1. RuPt₃₂As₇P₂₄ (space group No. 1): ML-DFT-HSE06 predicted band-gap energy 0.1 eV
2. Na2PSeS2 (space group P3m1): ML-G0W0 with spin-orbit coupling predicted band-gap energy 3.9 eV
3. LT-Li₆PS₅I: ML-DFT-HSE06 predicted band-gap energy 3.4 eV
4. SiAs₂O₇ (space group No. 176): ML-GW (G₀W₀@r²SCAN) predicted band-gap energy 7.1 eV
5. Bi₄Se₂S (space group No. 194): ML-DFT-HSE06 predicted band-gap energy 0.0 eV
6. La₃₅LuMo₆O₇₂ (space group No. 1): ML-DFT-HSE06 predicted band-gap energy 3.7 eV
7. Al₃O₅F (space group No. 2): ML-DFT-HSE06 predicted band-gap energy 6.0 eV
8. Ba₂In₄Sb₆P₄Os (space group No. 14): ML-DFT-HSE06 predicted band-gap energy 0.6 eV
9. Rb₃WO₃F₃ (space group No. 146): ML-DFT-HSE06 predicted band-gap energy 6.1 eV
10. BaSrBe4N4 (space group P42/mmc): ML-DD-RSH-CAM with spin-orbit coupling predicted band-gap energy 3.0 eV
11. ordered In₂GeSe₀.₅S₀.₅ (space group No. 119): ML-HSE06 with spin-orbit coupling predicted band-gap energy 0.2 eV
12. sodium chromium pyrophosphate (NaCrP₂O₇) (space group No. 4): ML-DFT-HSE06 predicted band-gap energy 4.9 eV
13. Co2InO4 (space group Imma): ML-DFT-HSE06 predicted band-gap energy 2.6 eV
14. Mn₅Fe₂S₈ (space group No. 139): ML-DFT-HSE06 predicted band-gap energy 0.1 eV
15. Rb2AgTaS4 (space group Fddd): ML-DFT-HSE06 predicted band-gap energy 3.5 eV
16. Hf₂Se₃ (space group No. 12): ML-DFT-HSE06 predicted band-gap energy 0.0 eV
17. RhAs₄S₃Cl (space group No. 57): ML-DFT-HSE06 predicted band-gap energy 2.2 eV
18. Bi₃AlTe₆ (space group No. 36): ML-DFT-HSE06 predicted band-gap energy 0.9 eV
19. NaTbP₄O₁₂ (space group No. 14): ML-DFT-HSE06 (remark: 4f levels left out) predicted band-gap energy 7.7 eV
20. K₃AgH₄ (space group No. 31): ML-HSE06+D3 predicted band-gap energy 3.8 eV
21. ZnCuReSO₆ (space group No. 4): ML-DFT-HSE06 predicted band-gap energy 2.5 eV
22. Ba₃La₂P₅Au₅ (space group No. 2): ML-DFT-HSE06 predicted band-gap energy 0.1 eV
23. C15H12N4S (space group P-1): ML-DFT-HSE06 predicted band-gap energy 3.2 eV
24. ZnFeOF₃ (space group No. 11): ML-DFT-HSE06 predicted band-gap energy 4.0 eV